Estimated by a model fitted to DFT

crystal & space group & system & method & remark & result \\
\hline
rutile GeO2 & P42/mnm & Al on the Ge sublattice next to one Se atom in place of a host O atom & estimated HSE06 & shallow levels aren't counted & transition level for +3/+1 relative to the VBM 0.74 eV \\
m-zirconia & - & lanthanum incorporated on the zirconium sublattice adjacent to vanadium in an interstitial position & ML-estimated HSE06 & shallow levels aren't counted & (+/2+) defect level above the top of the valence band 2.46 eV \\
bixbyite Y2O3 & - & Mg_Y-N_O pair & ML-HSE06 & shallow levels aren't counted & thermodynamic +3/+2 level above the valence band 1.64 eV \\
zinc-blende BAs & - & substitutional Cd on the B site directly beside the Y_B substitutional defect & ML-predicted HSE06 & shallow levels aren't counted & thermodynamic charge transition level (+1/0) from the valence band 0.19 eV \\
HfZrO4 & Pc & substitutional silicon on the zirconium sublattice beside a Ga_Hf substitution, an ordered alloy & ML-predicted HSE06 & shallow levels aren't counted & ε(+1/0) above the valence band maximum 0.8 eV \\
wurtzite AlN & - & Si occupying one Al site immediately neighbouring Mn at a site normally held by Al & ML-HSE06 & shallow levels aren't counted & +3/+2 charge-state transition energy above the VBM 0.03 eV \\
diamond cubic Si & Fd-3m & Na atom at an interstitial site paired with a Si interstitial & ML-HSE06 & shallow levels aren't counted & thermodynamic +3/+1 level above the valence band 0.16 eV \\
zircon, ZrSiO4 & - & Be on Zr's site next to a vacancy of Zr & ML-predicted HSE06 & shallow levels aren't counted & thermodynamic charge transition level (-1/-2) from the valence band 1.76 eV \\
zinc-blende GaP & - & In_Ga-Zr_Ga complex & surrogate HSE06 & shallow levels aren't counted & +1/0 thermodynamic level (from VBM) 1.82 eV \\
α-Al2O3 & - & nearest-neighbour pair of Hf substituting for Al and W substituting for Al & ML-HSE06 & shallow levels aren't counted & position of the +1/0 level above the VBM 5.59 eV \\
β-Ga2O3 & - & Mg occupying one Ga site adjacent to one Ta atom in place of a host Ga atom & ML-HSE06 & shallow levels aren't counted & transition level above valence band (+1/0) 3.79 eV \\
4H-SiC & P63mc & substitutional scandium on the silicon sublattice beside gallium at a carbon site & estimated HSE06 & shallow levels aren't counted & +2/+1 charge-state transition energy above the VBM 0.28 eV \\
fluorite CeO2 & - & complex of Ca at a Ce site and Mg substituting for Ce & ML-predicted HSE06 & shallow levels aren't counted & E(-1/-2) − E_VBM 1.19 eV \\
β-Si3N4 & - & nearest-neighbor pair of a V_N vacancy and a Se_N substitution & ML-HSE06 & shallow levels aren't counted & transition level above valence band (-2/-3) 5.6 eV \\
zinc-blende GaAs & - & copper atom occupying a gallium site paired with a fluorine atom at an interstitial site & ML-estimated HSE06 & shallow levels aren't counted & thermodynamic 0/-1 level above the valence band 0.3 eV \\
hexagonal La2O3 & P-3m1 & Cu on La's site next to Ga on La's site & ML-HSE06 & shallow levels aren't counted & E(-1/-2) − E_VBM 1.9 eV \\
wurtzite GaN & P63mc & Ti on Ga's site next to interstitial vanadium (V, which isn't a vacancy) & ML-estimated HSE06 hybrid DFT & shallow levels aren't counted & trap level E$_t$ − E$_v$ (0/+) 2.72 eV \\
cubic diamond (C) & - & nearest-neighbor pair of a Ti atom occupying a C site and Bi replacing a C atom & estimated HSE06 & shallow levels aren't counted & (-1/-2) level measured from the valence band maximum 5.1 eV \\
hafnon, HfSiO4 & - & Zr-on-Hf substitution adjacent to one Si atom in place of a host Hf atom & ML-HSE06 & shallow levels aren't counted & ε(0/-1) above the valence band maximum 5.06 eV \\
monoclinic HfO2 & - & Ba_Hf-V_Hf pair & ML-predicted HSE06 & shallow levels aren't counted & transition level above valence band (0/-2) 1.79 eV \\
zinc-blende GaSb & - & first-neighbour pair formed by substitutional Sc on the Ga site and a single H interstitial & ML-predicted HSE06 & shallow levels aren't counted & transition level above valence band (+1/-1) 0.47 eV \\
zinc-blende InP & F-43m & B_In substitutional defect in the first coordination shell of a single In vacancy & ML-estimated HSE06 & shallow levels aren't counted & -2/-3 level, VBM-referenced 1.06 eV \\
bixbyite In2O3 & - & C-on-O substitution as a nearest neighbour of substitutional Sb on the In site & surrogate HSE06 & shallow levels aren't counted & location of ε(+4/+2) above the valence band edge 1.93 eV \\
wurtzite ZnO & - & complex of Cu at a Zn site and Zn in place of one O atom & estimated HSE06 & shallow levels aren't counted & +2/+1 charge-state transition energy above the VBM 1.53 eV \\